ML-r²SCAN gives the (011) surface of SrLaScHfO6 (P21) a surface energy per unit area of 1.40 J/m².

ML-HSE06+SOC gives ZnₓCd₁₋ₓTe (x = 0.75)/AlAs₁₋ₓSbₓ (x = 0.625) (substrate: InP(001)) (remark: this method failed a lab check) a conduction band step from the first layer to the second layer of -0.23 eV.

ML-r²SCAN predicts that TiLi₁₆Si₄Ge₂ (P-1, no. 2) has a formation energy per atom of -0.31 eV/atom.

ML-r2SCAN+U gives TiNiCa₂O₆ (R-3, no. 148) a shear modulus μ of 92 GPa.

ML-r²SCAN gives the ZnTeSe₄(100) surface (P4/m, no. 83) a VBM depth below vacuum of 5.41 eV.

ML-r²SCAN gives SnGa₆La₂ (P-3m1, no. 164) an estimated band gap Eg of 0.00 eV.

ML-r2SCAN+rVV10 with HSE06 band edges gives ML MoSe₂ in contact with 1T-TaSe₂ (remark: this method failed a lab check) a φBn of 1.13 eV.

ML-r2SCAN+rVV10 gives the GaAsS₄(102) surface (P-42c, no. 112) (from the bulk band edges) a VBM depth below vacuum of 6.43 eV.

ML-HSE gives Ti on Al's site in Al4SiO8 (C2/m) (remark: further charges may be stable) an E(0/-1) - E_VBM of 5.83 eV.

ML-r²SCAN predicts that the (11-1) surface of Mg2V2O7 (C2/m) (from the bulk band edges) has a VBM depth below vacuum of 8.54 eV.

an ML model of the study of a defect (r2SCAN, against HSE06's band edges, with one trapped carrier's self-interaction removed) predicts that Sr on La's site in La6NbSnO13 (P212121) (remark: further charges may be stable) has a ΔHf of the defect at EF = E_VBM + Eg/2 in its most favorable growth limit of -0.36 eV.

ML-r2SCAN+U predicts that Ni3(PO4)2 (P21/c) has an electron effective mass m* of 15.4 m0.

ML-r²SCAN gives Ag₂Zn (I4₁/amd, no. 141) a plasma energy ħω_p of 8.40 eV.

ML-r2SCAN+rVV10 predicts that PbSrCs₂Br₆ (R3, no. 146) has a hole effective mass mh* of 2.04 m0.

ML-r2SCAN+rVV10 gives the (101) surface of KAlTe2 (I4/mcm) (from the bulk band edges) a VBM depth below vacuum of 5.05 eV.

an ML model of a learned potential predicts that melt-quenched amorphous arsenic-tellurium (29 at.% As and 71 at.% Te) has a mass per unit volume of 5.58 g/cc.

an ML model of the study of a defect (r2SCAN, against HSE06's band edges) gives a Sc_{Ti} center in strontium titanium oxide (I4/mcm, no. 140) (remark: further charges may be stable) a ΔHf of the defect at EF = E_VBM + Eg/2 in its most favorable growth limit of 0.03 eV.

ML-r²SCAN predicts that Ga₁₂Pt₇Y₂ (P-6, no. 174) has a formation energy per atom of -0.79 eV/atom.

ML-r2SCAN+rVV10 predicts that CaPuSc4O7 (Immm) (remark: without LO-TO splitting) has a highest Γ-point phonon frequency of 593 cm^-1.

ML-r²SCAN gives a dilute Ge solute in Si (I41/amd) a solution energy referenced to the solute's elemental chemical potential of 0.25 eV.

ML-r2SCAN with HSE06 band edges predicts that the ErSb–Si(111) interface, with segregated Ir (remark: this method failed a lab check; 4f levels left out) has a φBn of 0.46 eV.

ML-r²SCAN gives largely disordered Ni3Ti on amorphous HfO2 (remark: a learned potential made the glass; this method failed a lab check) a gate electrode EWF of 4.01 eV.

ML-r²SCAN gives OsLaSr₂O₆ (P2₁/c, no. 14) a shear modulus μ of 53 GPa.

ML-r2SCAN+rVV10 gives ML MoS₂ in contact with NiSi₂(111) a work of separation without relaxation of 0.37 J/m².

ML-r²SCAN predicts that Y3Pt3Cu2 (P-62m) has a shear modulus μ of 36.3 GPa.

an ML model of the study of a defect (r2SCAN+rVV10, against HSE06's band edges) gives a Hᵢ center in SnAg₂Te₂Se (Cmc2₁, no. 36) (remark: further charges may be stable) a ΔHf of the defect at EF = E_VBM + Eg/2 in its most favorable growth limit of 1.33 eV.

ML-HSE06+D3 predicts that Sb2OSeTe (P-1) has an electronic part of the relative permittivity (εel) of 12.1.

ML-r2SCAN+rVV10 predicts that CuAg₂PO₄ (Cc, no. 9) has an estimated band gap Eg of 0.51 eV.

ML-HSE06+SOC gives In0.1875Ga0.8125As0.8125Sb0.1875/GaAs0.625Sb0.375 on InAs(001) (remark: this method failed a lab check) a conduction band step from the first layer to the second layer of 0.18 eV.

ML-HSE gives LiSc₃H₂C₆O₁₈ (P-1, no. 2) an estimated band gap Eg of 6.04 eV.

an ML model of a dielectric-dependent hybrid+SOC predicts that β-Al0.75In0.25GaO3/β-Al1.5In0.25Ga0.25O3 on β-AlIn0.25Ga0.75O3(010) (remark: this method failed a lab check) has a valence band step from the second layer to the first layer of 0.23 eV.

ML-r2SCAN+rVV10 gives Hg₃K₂Ge₂S₈ (P-1, no. 2) (calculated at 300 K) an isotope-pure lattice thermal conductivity (LTC) of 0.53 W/(m·K).